Estimates, from a fitted model

# ML-estimated volume per atom [Å³ per atom]; ML-estimated point of fusion [K]; ML-estimated bulk modulus [GPa]; ML-estimated Debye characteristic temperature [kelvin]; ML-estimated shear modulus [GPa]
Cu<sub>2</sub>Zn<sub>3</sub>Gd (P6/mmm) is 16.2 1200 92 314 46.7
PbPd<sub>2</sub>Na<sub>2</sub>F<sub>8</sub> is 14.4 880 48.5 262 18.3
Hf<sub>3</sub>Y<sub>4</sub>O<sub>12</sub> (P-1) is 13.0 2700 168 485 90
NaCo3As3H2O12 is 11.6 1100 74 408 35.1
Ni<sub>3</sub>Cs<sub>2</sub>S<sub>4</sub> is 24 1300 24.8 181 11.8
SnIn<sub>4</sub>Te<sub>3</sub> is 30 800 37.8 166 18.9
Se0.95Ge0.05O2 is 14.6 640 30.6 254 15.2
Sb4Zn2Ag10Se13 is 24 850 35.5 153 12.0